Machine-learning estimates, not calculations

formula	space group	case	theory	binding energy (positive if they attract) (Fe_Al(0) + Li_Al(-1) → Fe_Al–Li_Al(-1)) [eV]
wurtzite aluminum nitride	P63mc	lithium incorporated on the aluminum sublattice next to iron incorporated on the aluminum sublattice (LiAl–FeAl)	estimated HSE06	0.36